Approximate values from a learned model for known or invented materials (not calculations):

When Si3Te43As54 glass is calculated with ML-r2SCAN+rVV10 (remark: a learned potential made the glass), the formation energy is 0.11 eV/atom.

When 70.8Ta2O5–17.9Al2O3–11.3HfO2 glass (mol%) is calculated with ML-r2SCAN+rVV10 (remark: a learned potential made the glass), the formation energy is -3.09 eV/atom.

We ran ML-r2SCAN+rVV10 on 52SiO2–48PbO glass (mol%) (remark: a learned potential made the glass) and found that its formation energy is -2.33 eV/atom.

When Se32Bi19Te49 glass is calculated with ML-r2SCAN+rVV10 (remark: a learned potential made the glass), the formation energy is -0.06 eV/atom.

We ran ML-r2SCAN+rVV10 on 53.4HfO2–33SiO2–7.4Nb2O5–6.2Y2O3 glass (mol%) (remark: a learned potential made the glass) and found that its formation energy is -3.39 eV/atom.

We ran ML-r2SCAN+rVV10 on Ta3Ge49S48 glass (remark: a learned potential made the glass) and found that its formation energy is -0.17 eV/atom.

We ran ML-r2SCAN+rVV10 on amorphous La47Si37Hf16 oxide (remark: a learned potential made the glass) and found that its formation energy is -3.52 eV/atom.

We ran ML-r2SCAN+rVV10 on Zr0.61Hf0.39O1.217N0.522 glass (remark: a learned potential made the glass) and found that its formation energy is -3.05 eV/atom.